Approximate values: calculated results with some random noise added.

In this work, the energy barrier for migration along [0 1 0] for P migration by the interstitial mechanism in YF3 (Pnma, orthorhombic, charge -1) at the approximate HSE06 level is about 0.4 eV.
For Au hopping between interstitial positions in cuprite Cu2O (q = -1) (remark: The lowest form's or the saddle's largest moves, in the smaller cell and then in HSE06, add up to over 0.8 Å, so HSE06's value is less sure), the approximate r2SCAN energy barrier for three-dimensional migration is about 0.88 eV.
For Cu hopping between interstitial positions in zinc-blende ZnSe (q = +1), the energy barrier for three-dimensional migration at the approximate HSE06 level of theory is 0.1 eV.
The approximate r2SCAN result for the energy barrier for migration along [0 0 1] of Li hopping between interstitial positions in α-quartz SiO2 (q = +1) is 0.1 eV.
Evaluating the energy barrier for three-dimensional migration for migration of the Co(Au)–V(Au) pair in fcc Au with approximate r2SCAN gives 0.50 eV.
Estimated energy barrier for three-dimensional migration for Zn migration by the interstitial mechanism in GaP (F-43m, zinc-blende, charge 0) (approximate HSE06): 1.08 eV.
Note that the approximate HSE06 energy barrier for three-dimensional migration for Si hopping between interstitial positions in zinc-blende AlAs (q = +2) (remark: At the highest saddle the closed shell isn't the lowest electronic state) is 1.42 eV.
Using approximate r2SCAN, we find that the energy barrier for three-dimensional migration for Zr migration by the interstitial mechanism in LiTaO3 (R3c, rhombohedral, charge +4) (remark: The r2SCAN search in the smaller supercell gave a path whose top lies 0.2 eV above this path's highest saddle in that same cell; In r2SCAN the search met a form with two or more host atoms on other elements' sites, 1.7 eV under the path's top) is 4.07 eV.
If approximate HSE06 is used for B hopping between interstitial positions in bixbyite Y2O3 (q = +3), the resulting energy barrier for three-dimensional migration is about 2.47 eV.
The predicted energy barrier for migration along [0 0 1] for Cu hopping between interstitial positions in zircon-type HfSiO4 (q = +2, unpaired electrons: 1), using approximate HSE06, is 0.0 eV.
Method: approximate r2SCAN; property: energy barrier for three-dimensional migration; structure: Br migration by the interstitial mechanism in Si (Fd-3m, diamond-cubic, charge +1) (remark: The program warned of excitonic_instability at the lowest form or on the highest hop, so an electronic state may not be the lowest; At the highest saddle the closed shell isn't the lowest electronic state; If the spin changes on the way, to 2 unpaired electrons, the barrier in r2SCAN in the smaller cell could be as low as 1.60 eV); value: about 1.7 eV.
Based on approximate r2SCAN, the energy barrier for three-dimensional migration for Sb migration by the interstitial mechanism in Y2O3 (Ia-3, bixbyite, charge +5) (remark: r2SCAN's barrier changed by -0.42 eV from the smaller supercell to the larger, so it may not be converged in the cell's size; In r2SCAN a form with the displaced host atom further from the guest, or the host further rearranged, lies up to 0.3 eV below the lowest compact form) is estimated at about 1.71 eV.
The predicted (0 0 1) in-plane migration barrier for migration of the Cl(Se)–V(Se) pair in bulk 2H-WSe2 (q = +1), using approximate r2SCAN, is 3.47 eV.
Evaluating the energy barrier for three-dimensional migration for N migration by the interstitial mechanism in CaF2 (Fm-3m, fluorite-type, charge +1, unpaired electrons: 2) with approximate r2SCAN gives 1.1 eV.
Approximate HSE06 puts the energy barrier for three-dimensional migration for P hopping between interstitial positions in zinc-blende ZnS (q = -1) at 1.01 eV.
The approximate r2SCAN functional places the energy barrier for three-dimensional migration for Ti migration by the vacancy mechanism in Au (Fm-3m, fcc, on Au's site, paired with a vacancy of Au) at 1.24 eV.
